Provenance: each value below was estimated by a machine-learned model emulating the named method, and none was calculated or measured. Some random noise has been added.

Within the ML-estimated HSE06 hybrid DFT approximation, the binding energy Eb for neutral defects (positive = bound) for the H-H pair (H_i–H_N) in β-silicon nitride takes the value about 3.42 eV.
Based on ML-estimated r2SCAN meta-GGA, the interfacial dopant segregation energy for the Sc_i defect at an interface site in the Y3Si5/Ge (111) stack (remark: an idealized interface) is estimated at -0.4 eV.
ML-estimated HSE06 hybrid DFT puts the binding energy (positive if they attract) (between neutral defects) for H on Ge's site next to interstitial Zn in zinc-blende SiGe (F-43m, an ordered alloy) at about 4.20 eV.
Note on an interstitial Ag atom at the PdIn/Ge (001) interface (remark: an idealized interface): segregation energy per dopant atom with ML-estimated r2SCAN meta-GGA is -2.35 eV.
For a single Te3CV defect in diamond-cubic Ge (#227) (remark: all defects neutral), the cumulative binding energy at the ML-estimated HSE06 hybrid DFT level of theory is 7.45 eV.
Q: What is the ML-estimated HSE06 hybrid DFT binding energy (positive if they attract) (between neutral defects) for the complex formed by a Sc-on-In substitution and interstitial Ti in CuAu-I ordered GaInAs2 (atomically ordered alloy)? A: 0.4 eV.
Turning to Al-terminated Ti2AlC (0001) coated with NiAl (110), with 3.4e14 atoms/cm² of Cr at the boundary (remark: this method has passed no lab check, and failed one on pairs that react), the ML-estimated r2SCAN+rVV10 relaxed interfacial work of separation amounts to 3.3 J/m².
Result for interstitial Na held at a dopant-vacancy complex of composition In4V in germanium, ML-estimated HSE06 hybrid DFT level, attachment energy (one extra neutral interstitial joining a neutral cluster, positive if bound): 1.0 eV.
Evaluating the association energy for neutral defects (positive = bound) for silicon-site boron paired with silicon-site iron in zircon (ZrSiO4) with ML-estimated HSE06 hybrid DFT gives about 1.3 eV.
For Ir (001) in contact with Na2O (111) across an interface containing an amount of C equivalent to 0.40 ML (remark: not checked against measurements), the work of separation (relaxed separated slabs minus the joined interface, per unit area, with the impurity on its preferred side) expected from ML-estimated r2SCAN meta-GGA is 0.3 J/m².
Turning to the Ta (110)-on-TiAl-terminated Ti3AlN (001) interface carrying 7.4e14 atoms/cm² of F (remark: not checked against measurements), the ML-estimated r2SCAN meta-GGA relaxed separation work amounts to about 1.5 J/m².
As for Cr on Ge's site next to S on Ge's site in diamond-cubic Ge (Fd-3m), the pairing energy for neutral defects (> 0 is attractive) with ML-estimated HSE06 hybrid DFT comes out at about 1.98 eV.
[ML-estimated HSE06 hybrid DFT] The stepwise interstitial binding energy for one Ta atom in an interstitial position added to a vacancy decorated with four Mg on adjacent substitutional sites in Ge (remark: all defects neutral) is 2.5 eV.
The ML-estimated HSE06 hybrid DFT number for the association energy (neutral defects, positive means attraction) of B on Si's site next to P on Ge's site in zinc-blende SiGe (F-43m, an ordered alloy) is about 1.0 eV.
For the complex formed by the manganese interstitial and a zinc dopant on a cerium site (Mn_i–Zn_Ce) in fluorite cerium(IV) oxide, the binding energy (positive if they attract) (between neutral defects) at the ML-estimated HSE06 hybrid DFT level of theory is 4.8 eV.
